Estimated by a model fitted to DFT

ML-predicted HSE06 run on monoclinic HfO2 (space group P21/c), In on Hf's site next to Si on O's site finished: association energy for In_Hf′ + Si_O^× -> (In_Hf–Si_O)′ (energy released on pairing) = 0.64 eV
ML-estimated HSE06 run on zinc-blende ZnSe, complex formed by Be in an interstitial position and Al replacing Zn finished: association energy for neutral pair from neutral constituents (energy released on pairing) = 0.23 eV
ML-HSE06 run on 4H-SiC, complex formed by Zn replacing C and Al replacing Si (remark: shallow levels aren't counted) finished: E(+1/0) - E_VBM = 0.7 eV
surrogate HSE06 run on diamond-cubic Si (space group Fd-3m), Ga_i diffusion, neutral charge state finished: migration barrier = 1.15 eV
estimated HSE06 run on c-BN, complex formed by Lu replacing B and As replacing N (remark: shallow levels aren't counted) finished: E(+3/+2) - E_VBM = 0.27 eV
surrogate r2SCAN run on ZrO2 (space group P21/c), Te migration by the interstitial mechanism, monoclinic, charge +4 finished: migration barrier = 2.51 eV
estimated HSE06 run on beta-Si3N4 (space group P6_3/m), complex formed by Mg replacing Si and As replacing N finished: association energy for neutral pair from neutral constituents (energy released on pairing) = 3.15 eV
ML-predicted HSE06 run on 2H-MoS2 (space group P63/mmc), La on Mo's site next to Nb on Mo's site finished: association energy for La_Mo^× + Nb_Mo′ -> (La_Mo–Nb_Mo)′ (energy released on pairing) = 0.12 eV
ML-estimated HSE06 run on zircon (ZrSiO4), complex formed by Ge replacing Si and C replacing O (remark: shallow levels aren't counted) finished: E(+4/+2) - E_VBM = 2.53 eV
surrogate r2SCAN run on Ga2O3 (space group C2/m), K migration by the vacancy mechanism, β-phase, on Ga's site, paired with a vacancy of Ga, charge -5 finished: migration barrier = 2.25 eV
estimated HSE06 run on B4 ZnO, complex formed by C in an interstitial position and Be in an interstitial position finished: association energy for Be_i^•• + C_i^• -> (Be_i–C_i)^••• (energy released on pairing) = -0.74 eV
ML-HSE06 run on zinc-blende InP (space group F-43m), B on In's site next to Hf on In's site finished: association energy for neutral pair from neutral constituents (energy released on pairing) = -0.01 eV